Machine-learning estimates, not calculations

ML-HSE06 run on 4H-SiC, Sn on C's site next to Te on Si's site (remark: shallow levels aren't counted) finished: +2/0 charge-state transition energy above the VBM = 2.22 eV